Machine-learning estimates, not calculations

tetragonal MoO2(100)/β-Co(110)
functional: ML-estimated r2SCAN+rVV10
work of separation: 1.8 J/m²

CuS(0001)/WO3(001)
functional: ML-estimated r2SCAN+rVV10
remark: this method failed a lab check: work of separation
work of separation: 0.7 J/m²

CdAs2O6(10-10)/SrS(100)
functional: ML-estimated r2SCAN+rVV10
work of separation: 0.9 J/m²

Fe(100)/Be(0001)
functional: ML-estimated r2SCAN+rVV10
work of separation: 4.2 J/m²

WB(001)/RbCl(100)
functional: ML-estimated r2SCAN+rVV10
remark: this method failed a lab check: work of separation
work of separation: 0.4 J/m²

YPd3(100)/SrHfO3(010)
functional: ML-estimated r2SCAN+rVV10
remark: this method failed a lab check: work of separation
work of separation: 2.5 J/m²

PtGe2(110)/SrHBr(001)
functional: ML-estimated r2SCAN+rVV10
remark: this method failed a lab check: work of separation
work of separation: 0.3 J/m²

Ni3Si(100)/Nb3Si2(100)
functional: ML-estimated r2SCAN+rVV10
work of separation: 5.1 J/m²

Ag(001)/Ti-terminated CaTiO3(010) interface
functional: ML-estimated r2SCAN+rVV10
remark: this method failed a lab check: a work of adhesion's change between two substrates
work of separation: 0.9 J/m²

orthorhombic CaSnO3(100)/TiO2(101) (P42/mnm)
functional: ML-estimated r2SCAN+rVV10
work of separation: 1.2 J/m²

CsH(100)/Cs2ZrCl6(100)
functional: ML-estimated r2SCAN+rVV10
work of separation: 0.2 J/m²

YNi2(111)/ZrNi3(10-10)
functional: ML-estimated r2SCAN+rVV10
work of separation: 3.8 J/m²

Ni(111)/Hf3Al3C5(0001)
functional: ML-estimated r2SCAN+rVV10
work of separation: 4 J/m²

Ca(001) on Ti2N(111) (anti-rutile structure)
functional: ML-estimated r2SCAN+rVV10
remark: this method has passed no lab check, and failed one on pairs that react
work of separation: 1.6 J/m²

Sc(0001)/Li2CO3(001) interface
functional: ML-estimated r2SCAN+rVV10
remark: this method failed a lab check: a work of adhesion's change between two substrates
work of separation: 0.6 J/m²

VH2(111)/YNi2(111)
functional: ML-estimated r2SCAN+rVV10
work of separation: 2.7 J/m²

YP(100)/tetragonal MoO2(100)
functional: ML-estimated r2SCAN+rVV10
work of separation: 1 J/m²

Pm-3m RuAl(110) on P63/mmc Cr2AlC(0001)
functional: ML-estimated r2SCAN+rVV10
work of separation: 5.5 J/m²

VTc(110)/Ho(0001)
functional: ML-estimated r2SCAN+rVV10
work of separation: 3.6 J/m²

ZnWO4(110)/CaBr2(010)
functional: ML-estimated r2SCAN+rVV10
work of separation: 0.7 J/m²

TmMg(110)/Ca2Si(011)
functional: ML-estimated r2SCAN+rVV10
remark: this method failed a lab check: work of separation
work of separation: 1.4 J/m²

Os(0001)/ZrSiO4(100) interface
functional: ML-estimated r2SCAN+rVV10
remark: this method failed a lab check: a work of adhesion's change between two substrates
work of separation: 0.9 J/m²

Tb(0001)/6H SiC(0001)A
functional: ML-estimated r2SCAN+rVV10
remark: this method failed a lab check: work of separation
work of separation: 4.6 J/m²

SrO(100)/K2S3(010)
functional: ML-estimated r2SCAN+rVV10
work of separation: 0.5 J/m²